Surrogate-model predictions

We ran ML-r2SCAN+rVV10 on Cmcm FeAl6(111) on Fm-3m Ag(111) and found that its work of separation is 2.09 J/m².
We ran ML-r2SCAN+rVV10 on the Pb(001)/MoO₂(1̄01) (tugarinovite type) interface (remark: this method has passed no lab check, and failed one on pairs that react) and found that its work of separation is 0.58 J/m².
We ran ML-r2SCAN+rVV10 on a B32 LiGa(111)/tetragonal TaRu(101) stack and found that its work of separation is 2.3 J/m².
When a cubic YPt₃(111)/tetragonal Ba₂Nb₅O₉(001) stack is calculated with ML-r2SCAN+rVV10, the work of separation is 1.82 J/m².
We ran ML-r2SCAN+rVV10 on a C49 ZrSi₂(010)/tetragonal Ba₃In₂O₆(001) stack (remark: this method failed a lab check: work of separation) and found that its work of separation is 1.74 J/m².
We ran ML-r2SCAN+rVV10 on the Ca(001)/LaInO₃(100) (orthorhombic perovskite type) interface (remark: this method failed a lab check: a work of adhesion's change between two substrates) and found that its work of separation is 2.14 J/m².
When a cubic CaSe(100)/trirutile-type MgTa₂O₆(100) stack is calculated with ML-r2SCAN+rVV10, the work of separation is 0.49 J/m².
When a face-centered cubic Ac(100)/cubic VN(100) stack is calculated with ML-r2SCAN+rVV10, the work of separation is 1.84 J/m².
When a hexagonal PtSn(101̄0)/tetragonal Sn(110) stack is calculated with ML-r2SCAN+rVV10, the work of separation is 1.48 J/m².
When I4/mmm Hf3Te2(001) on Pmc21 ScAlN2(010) [wurtzite (10-10)] is calculated with ML-r2SCAN+rVV10 (remark: this method failed a lab check: work of separation), the work of separation is 0.67 J/m².
We ran ML-r2SCAN+rVV10 on P63/mmc Nb4AlC3(0001) on Pm-3m HoMg(110) and found that its work of separation is 3.02 J/m².
We ran ML-r2SCAN+rVV10 on P-6m2 TaN(10-10) on Pnma Sb2Se3(100) (remark: this method failed a lab check: work of separation) and found that its work of separation is 0.4 J/m².